Q: What does ML-r²SCAN give for monoclinic CdMg₆Ba₆Sb₁₀ (Cm, no. 8)?
A: The shear modulus G is 22.7 GPa.

Q: What does ML-GGA-PBEsol give for monoclinic Cu₇LaNa₉H₂₂ (P2₁/m, no. 11)?
A: The shear modulus G is 23.5 GPa.

Q: What does ML-r2SCAN+U+rVV10 give for monoclinic PtCu₂Y₂Ca₂BaO₁₀ (Cm, no. 8)?
A: The shear modulus G is 56 GPa.

Q: What does ML-r2SCAN+rVV10 give for triclinic C₁₁H₁₃Cl₂N₃OPt (P-1, no. 2)?
A: The shear modulus G is 5.4 GPa.

Q: What does ML-r²SCAN give for tetragonal Ni₂Cu₄Zn₃Ca₃ (P4/n, no. 85)?
A: The shear modulus G is 28.0 GPa.

Task: estimate the ML-LDA result for VW2 (P6/mmm).
Answer: shear modulus G 122 GPa

Task: estimate the ML-r²SCAN result for Nb5Al4Ru (P4/m).
Answer: shear modulus G 78 GPa

Q: What does ML-r²SCAN give for monoclinic Zn₂NiCa₂ (C2/m, no. 12)?
A: The shear modulus G is 18.2 GPa.